SiO₂/HfO₂ (amorphous, oxide dipole layer with Ga/Nb = 75/25) / ML-r²SCAN (remark: a learned potential made the glass; this method failed a lab check; the HfO2 is largely crystalline) / gate threshold voltage shift: 0.091 V